Estimated by a model fitted to DFT

crystal  symmetry  system  functional  remark  result
alpha-quartz GeO2  P3121  nearest-neighbour pair of substitutional La on the Ge site and Fe at an interstitial site  ML-estimated HSE06  shallow levels aren't counted  ε(0/-1) above the valence band maximum 4.6 eV
corundum (alumina)  -  interstitial vanadium atom next to substitutional La on the Al site  ML-predicted HSE06  shallow levels aren't counted  transition level above valence band (0/-1) 7.18 eV
wurtzite ZnO  -  1NN complex of the S_O substitutional defect with Cd on the Zn sublattice  ML-predicted HSE06  shallow levels aren't counted  thermodynamic +1/0 level above the valence band 0.54 eV
beta-Ga2O3  C2/m  Mn_Ga-V_O pair  estimated HSE06  shallow levels aren't counted  thermodynamic charge transition level (+1/-1) from the valence band 3.24 eV
zinc-blende SiC  -  H_i interstitial beside substitutional Be on the Si sublattice  ML-estimated HSE06  shallow levels aren't counted  0/-1 level, VBM-referenced 0.45 eV
alpha-quartz SiO2  -  nearest-neighbor pair of a Zr atom occupying a Si site and Se in place of one O atom  surrogate HSE06  shallow levels aren't counted  transition level above valence band (+2/+1) 1.37 eV
wurtzite GaN  P63mc  B on Ga's site next to B on Ga's site  ML-estimated HSE06  shallow levels aren't counted  thermodynamic charge transition level (+1/0) from the valence band 0.6 eV
wurtzite AlN  -  complex of substitutional As on the Al sublattice and an extra, interstitial H atom  estimated HSE06  shallow levels aren't counted  ε(+3/+1) − E_V 1.57 eV
polar orthorhombic HfO2  -  vacancy of Hf next to interstitial Na  ML-estimated HSE06  shallow levels aren't counted  +1/0 charge-state transition energy above the VBM 1.42 eV
monoclinic ZrO2  -  first-neighbour pair formed by a single P atom replacing O and Y substituting for Zr  ML-predicted HSE06  shallow levels aren't counted  +4/+2 thermodynamic level (from VBM) 2.4 eV
sinoite (Si2N2O)  -  Nb on Si's site next to Zn on Si's site  ML-estimated HSE06  shallow levels aren't counted  +1/0 level relative to the VBM 0.49 eV
diamond cubic Si  Fd-3m  Fe_i-O_i pair  ML-estimated HSE06  shallow levels aren't counted  transition level above valence band (+1/0) 0.75 eV